compound & space group & method & resistivity × MFP along the best axis [×10⁻¹⁶ Ω m²] \\
\hline
Rh2Rb3Te & P-3m1 & ML-r2SCAN+rVV10 & 25.5 \\
CaScGa$_{2}$Sn$_{4}$ & Pnma, #62 & ML-r2SCAN & 15.1 \\
BaPd3Sb & Imma & ML-r2SCAN & 24.6 \\
Sc$_{4}$Cu$_{2}$N & I4/mmm, #139 & ML-r2SCAN & 15.6 \\
BaIrCuAl5 & Imm2 & ML-r2SCAN & 13.5 \\
BYZn$_{3}$ & Cmcm, #63 & ML-r2SCAN & 10.5 \\
LiSr$_{3}$Os$_{2}$O$_{9}$ & P6$_{3}$/mmc, #194 & ML-r2SCAN & 75 \\
ZrFe2B2 & I4/mmm & ML-r2SCAN & 11.9 \\